Machine-learning estimates, not calculations

Within ML-r2SCAN+rVV10, an IrGe(011)/MgI2(0001) stack (remark: this method failed a lab check: work of separation) is found to have a work of separation of 0.36 J/m².
Within ML-r2SCAN+rVV10, a KYS2(10-14)/KNbO3(010) stack is found to have a work of separation of 0.84 J/m².
Within ML-r2SCAN+rVV10, Pca21 HfO2(110) on Pnma Ca2Si(001) is found to have a work of separation of 2.04 J/m².
P42/mnm TaO2(100) on Fm-3m Pb(110) was studied in ML-r2SCAN+rVV10, where its work of separation equals 0.41 J/m².
Within ML-r2SCAN+rVV10, a Ni3Ge(100)/SiO2(001) [P41212] stack (remark: this method failed a lab check: work of separation) is found to have a work of separation of 2.47 J/m².
a MnPt(001)/Cu3VSe4(100) stack was studied in ML-r2SCAN+rVV10 (remark: this method failed a lab check: work of separation), where its work of separation equals 1.83 J/m².
Within ML-r2SCAN+rVV10, a hexagonal YSi2(11-20)/GdTaO4(010) stack (remark: this method failed a lab check: work of separation) is found to have a work of separation of 0.93 J/m².
a SrMg2N2(10-11)/PrN(100) stack was studied in ML-r2SCAN+rVV10, where its work of separation equals 1.33 J/m².
Within ML-r2SCAN+rVV10, an Ir(100)/Ba2Nb5O9(001) stack is found to have a work of separation of 2.51 J/m².
Within ML-r2SCAN+rVV10, a Sc3InN(100)/Mo3Ga(100) stack is found to have a work of separation of 3.07 J/m².
Within ML-r2SCAN+rVV10, a BeAl2O4(100)/AlTaO4(001) stack is found to have a work of separation of 2.01 J/m².
a BaPd(010)/Yb(110) stack was studied in ML-r2SCAN+rVV10, where its work of separation equals 0.93 J/m².